Machine-learning estimates, not calculations

1. Immm RbO(001) with a Cmcm LaRh(001) overlayer: ML-predicted r2SCAN+rVV10 (remark: this method failed a lab check: work of separation) interface separation energy 0.32 J m⁻²
2. I$\bar{4}$2d AgGaS$_2$(101) with a R32 Ni$_3$S$_2$(10$\bar{1}$1) overlayer: ML-predicted r2SCAN+rVV10 (remark: this method failed a lab check: work of separation) interface separation energy 0.68 J m⁻²
3. P6$_3$/mmc Dy(10$\bar{1}$0) with a Pm$\bar{3}$m TbMg(100) overlayer: ML-predicted r2SCAN+rVV10 interface separation energy 2.12 J m⁻²
4. Fm-3m VN(100) on Fm-3m Ba2MgWO6(100): ML-predicted r2SCAN+rVV10 (remark: this method failed a lab check: work of separation) interface separation energy 2.36 J m⁻²